Estimates for ideal, clean interfaces

Fd-3m ZrW2(110) on I4/mmm WSi2(101) | surrogate r2SCAN+rVV10 | work of separation (WoS): 4.79 J m-2
R-3 MgPSe3(0001) on Imma Ca3GeO(110) | surrogate r2SCAN+rVV10 | work of separation (WoS): 1.27 J m-2
Pnma AlO2H(100) on P-3m1 MgCl2(0001) | surrogate r2SCAN+rVV10 | work of separation (WoS): 0.2 J m-2
tetragonal NbAs(001)/c-BN(100) stack | surrogate r2SCAN+rVV10 (remark: this method failed a lab check: work of separation) | work of separation (WoS): 4 J m-2
tetragonal Y2BiO2(001)/tetragonal TiAl3(001) stack | surrogate r2SCAN+rVV10 | work of separation (WoS): 2.73 J m-2
B2 TbMg(100)/cubic CsPbBr3(100) stack | surrogate r2SCAN+rVV10 (remark: this method failed a lab check: work of separation) | work of separation (WoS): 2.02 J m-2
Fm-3m Cu(100) on I-42d ZnGeAs2(100) | surrogate r2SCAN+rVV10 (remark: this method failed a lab check: work of separation) | work of separation (WoS): 1.91 J m-2
hexagonal InGaO3(0001)/rhombohedral CrGeTe3(0001) stack | surrogate r2SCAN+rVV10 | work of separation (WoS): 0.32 J m-2
tetragonal Mn2Au(001)/CsCl-type HoHg(100) stack | surrogate r2SCAN+rVV10 | work of separation (WoS): 2.75 J m-2
Nb2C(0001)/Cd(0001) interface | surrogate r2SCAN+rVV10 (remark: this method has passed no lab check, and failed one on pairs that react) | interfacial cleavage energy: 2.91 J m-2
rhombohedral GeTe(11-20)/antiperovskite Sr3BiN(110) stack | surrogate r2SCAN+rVV10 | work of separation (WoS): 0.82 J m-2
cubic V3Ge(110)/α-Ti2Se(110) stack | surrogate r2SCAN+rVV10 | work of separation (WoS): 3.98 J m-2
tetragonal TaO2(110)/cubic Ta3Al2C(100) stack | surrogate r2SCAN+rVV10 | work of separation (WoS): 2.72 J m-2
tetragonal MoO2(100)/1T'-MoTe2(001) stack | surrogate r2SCAN+rVV10 | work of separation (WoS): 0.31 J m-2
SnO2(110)/Cu3Au(111) interface | surrogate r2SCAN+rVV10 (remark: this method failed a lab check: a work of adhesion's change between two substrates) | interfacial cleavage energy: 1.55 J m-2
body-centered tetragonal In(110)/wurtzite-stannite Cu2MgSiSe4(010) stack | surrogate r2SCAN+rVV10 (remark: this method failed a lab check: work of separation) | work of separation (WoS): 0.44 J m-2